Task: estimate the ML model of the study of adsorption in HSE06 (starting from r2SCAN's structures) result for the (10-11) surface of NiIn2GeO6 (R3).
Answer: adsorption energy of OH by HSE06 1.00 eV

Task: estimate the ML model of a dielectric-dependent hybrid+SOC result for the junction between β-In0.5Al1.5O3 and β-Ga2O3 (substrate: β-Al0.25In0.25Ga1.5O3(010)) (remark: this method failed a lab check).
Answer: hole barrier from the first layer into the second -0.26 eV

Q: What does ML-r2SCAN+rVV10 give for a-In2O3-WO3-TeO2 (molar ratio 34.2:41.6:24.2) (remark: a learned potential made the glass)?
A: The density is 6.47 g/cm³.

Task: estimate the ML-r2SCAN+rVV10 with HSE06 band edges result for the CuZn(110)/ML PtS2 contact (remark: this method failed a lab check).
Answer: electron barrier 1.01 eV